Machine-learning estimates, not calculations

compound & theory & work of separation [J/m²] \\
\hline
cubic LaRh$_2$(100)/tetragonal In(110) interface & surrogate r2SCAN+rVV10 & 2.64 \\